1L-MoSe$_2$ in contact with Pt$_3$Sn(111) / ML-r²SCAN+rVV10 / ideal work of separation (unrelaxed): 0.92 J m-2
1L-MoSe$_2$ in contact with Cd(10$\bar{1}$0) / ML-r²SCAN+rVV10 / ideal work of separation (unrelaxed): 0.43 J m-2
monolayer SnSe on WSi2(110) / ML-r²SCAN+rVV10 / ideal work of separation (unrelaxed): 1.54 J m-2
monolayer GaTe on Cu3Au(111) / ML-r²SCAN+rVV10 / ideal work of separation (unrelaxed): 0.73 J m-2
1L-MoTe$_2$ in contact with PtTe / ML-r²SCAN+rVV10 / ideal work of separation (unrelaxed): 0.35 J m-2
1L-GaTe in contact with Nb$_2$CS$_2$ / ML-r²SCAN+rVV10 / ideal work of separation (unrelaxed): 0.27 J m-2
1L-WSe$_2$ in contact with 1T-TaSe$_2$ / ML-r²SCAN+rVV10 / ideal work of separation (unrelaxed): 0.30 J m-2
monolayer arsenene on Pt(111) / ML-r²SCAN+rVV10 / ideal work of separation (unrelaxed): 1.91 J m-2
1L-PtSe$_2$ in contact with Ag(100) / ML-r²SCAN+rVV10 / ideal work of separation (unrelaxed): 0.91 J m-2
monolayer ZrNCl on Cu3Au(111) / ML-r²SCAN+rVV10 / ideal work of separation (unrelaxed): 0.35 J m-2
1L-SnSe in contact with ZrSiS / ML-r²SCAN+rVV10 / ideal work of separation (unrelaxed): 0.39 J m-2
1L-SnSe$_2$ in contact with Rh(111) / ML-r²SCAN+rVV10 / ideal work of separation (unrelaxed): 3.25 J m-2
monolayer SnSe2 on Al(111) / ML-r²SCAN+rVV10 / ideal work of separation (unrelaxed): 4.88 J m-2
monolayer PtSe2 on VN(100) / ML-r²SCAN+rVV10 / ideal work of separation (unrelaxed): 0.81 J m-2
1L-Sb$_2$Te$_3$ in contact with As(01$\bar{1}$2) / ML-r²SCAN+rVV10 / ideal work of separation (unrelaxed): 0.35 J m-2
1L-WSSe (S side down) in contact with Ti$_2$CCl$_2$ / ML-r²SCAN+rVV10 / ideal work of separation (unrelaxed): 0.29 J m-2
1L-Bi$_2$Se$_3$ in contact with Zn(0001) / ML-r²SCAN+rVV10 / ideal work of separation (unrelaxed): 0.45 J m-2
1L-α-In$_2$Se$_3$ (tetrahedral In down) in contact with IrTe$_2$ / ML-r²SCAN+rVV10 / ideal work of separation (unrelaxed): 0.28 J m-2
1L-WSi$_2$N$_4$ in contact with Sn(100) / ML-r²SCAN+rVV10 / ideal work of separation (unrelaxed): 0.33 J m-2
1L-Sb$_2$Te$_3$ in contact with HfTe$_2$ / ML-r²SCAN+rVV10 / ideal work of separation (unrelaxed): 0.25 J m-2
1L-SnS in contact with NiTe$_2$ / ML-r²SCAN+rVV10 / ideal work of separation (unrelaxed): 0.40 J m-2
monolayer HfS2 on Pb(110) / ML-r²SCAN+rVV10 / ideal work of separation (unrelaxed): 0.48 J m-2
1L-SnS$_2$ in contact with Ni(111) / ML-r²SCAN+rVV10 / ideal work of separation (unrelaxed): 2.83 J m-2
1L-ZrS$_2$ in contact with VSe$_2$ / ML-r²SCAN+rVV10 / ideal work of separation (unrelaxed): 0.26 J m-2
monolayer SnO on Cu3Au(111) / ML-r²SCAN+rVV10 / ideal work of separation (unrelaxed): 1.19 J m-2
1L-GaS in contact with Pd(111) / ML-r²SCAN+rVV10 / ideal work of separation (unrelaxed): 1.16 J m-2
1L-α-In$_2$Se$_3$ (tetrahedral In down) in contact with NiTe$_2$ / ML-r²SCAN+rVV10 / ideal work of separation (unrelaxed): 0.27 J m-2
1L-WS$_2$ in contact with Ti$_3$C$_2$Cl$_2$ / ML-r²SCAN+rVV10 / ideal work of separation (unrelaxed): 0.29 J m-2
1L-GaSe in contact with ZrTe$_2$ / ML-r²SCAN+rVV10 / ideal work of separation (unrelaxed): 0.24 J m-2
1L-InSe in contact with CoSi$_2$(111) / ML-r²SCAN+rVV10 / ideal work of separation (unrelaxed): 0.32 J m-2
monolayer WSSe (S side down) on Sn(101) / ML-r²SCAN+rVV10 / ideal work of separation (unrelaxed): 0.36 J m-2
1L-Bi$_2$Se$_3$ in contact with TaN(100) / ML-r²SCAN+rVV10 / ideal work of separation (unrelaxed): 2.72 J m-2